Surrogate-model predictions

compound	method	remark	result
interface between CoAl (110) and rutile-type IrO₂ (110)	estimated r2SCAN+rVV10	this method has passed no lab check, and failed one on pairs that react	work of interfacial separation per unit area 3.18 J m⁻²
interface between Li (110) and C40-type VSi₂ (112̄1)	estimated r2SCAN+rVV10	this method has passed no lab check, and failed one on pairs that react	work of interfacial separation per unit area 1.68 J m⁻²
CrSb (101̄0) on NaCl (100)	estimated r2SCAN+rVV10	this method failed a lab check: work of separation	interface separation energy 0.21 J m⁻²
TiN (100) on Tb (101̄0)	estimated r2SCAN+rVV10	-	interface separation energy 2.27 J m⁻²
Fm-3m Au(111) on Pc Ag2ZnSiO4(010)	estimated r2SCAN+rVV10	this method failed a lab check: work of separation	interface separation energy 1.29 J m⁻²
P6/mmm TaB2(10-12) on F-43m InP(110)	estimated r2SCAN+rVV10	this method failed a lab check: work of separation	interface separation energy 2.08 J m⁻²
Cr(110) on CaWO4(001) (scheelite structure)	estimated r2SCAN+rVV10	this method failed a lab check: a work of adhesion's change between two substrates	work of interfacial separation per unit area 1.73 J m⁻²
Ru (101̄1) on ThSiO₄ (100)	estimated r2SCAN+rVV10	this method failed a lab check: work of separation	interface separation energy 1.33 J m⁻²
Hf₂S (0001) on monoclinic BiVO₄ (111̄)	estimated r2SCAN+rVV10	this method failed a lab check: work of separation	interface separation energy 3.46 J m⁻²
V₂AlC (0001) on YNi₂ (111)	estimated r2SCAN+rVV10	-	interface separation energy 3.67 J m⁻²
I4/mmm Y2BiO2(103) on P-6m2 WC(10-10)	estimated r2SCAN+rVV10	-	interface separation energy 1.46 J m⁻²
P-3m1 SrMg2N2(10-11) on F-43m BeSe(100)	estimated r2SCAN+rVV10	-	interface separation energy 1.88 J m⁻²
Fm-3m Rh(111) on R-3 MgPdF6(01-12)	estimated r2SCAN+rVV10	this method failed a lab check: work of separation	interface separation energy 2.23 J m⁻²
CoAl (110) on InTe (111)	estimated r2SCAN+rVV10	-	interface separation energy 1.86 J m⁻²
P6/mmm FeSn(10-10) on Im-3m W(110)	estimated r2SCAN+rVV10	-	interface separation energy 3.2 J m⁻²
Ta₂Ni (211) on Pt₂Si₃ (0001)	estimated r2SCAN+rVV10	-	interface separation energy 4.55 J m⁻²
KTbS₂ (101̄4) on LaAsTe (001)	estimated r2SCAN+rVV10	-	interface separation energy 0.86 J m⁻²
Nb₄N₅ (001) on cubic TaN (100)	estimated r2SCAN+rVV10	-	interface separation energy 2.6 J m⁻²
tetragonal YSi₂ (001) on TaP (103)	estimated r2SCAN+rVV10	-	interface separation energy 1.87 J m⁻²
Yb (111) on Ni₃Sn₄ (001)	estimated r2SCAN+rVV10	-	interface separation energy 2.18 J m⁻²
TiAlN₂ (001) [rock salt (100)] on SrBi₂O₄ (100)	estimated r2SCAN+rVV10	this method failed a lab check: work of separation	interface separation energy 0.88 J m⁻²
AuBr (001) on Ca₄Al₆O₁₃ (100)	estimated r2SCAN+rVV10	-	interface separation energy 0.29 J m⁻²
Pm-3m YAg(110) on Pmc21 InGaN2(010) [wurtzite (10-10)]	estimated r2SCAN+rVV10	this method failed a lab check: work of separation	interface separation energy 2.92 J m⁻²
Pm-3m HoTl(111) on Pm-3m MgAg(110)	estimated r2SCAN+rVV10	-	interface separation energy 1.73 J m⁻²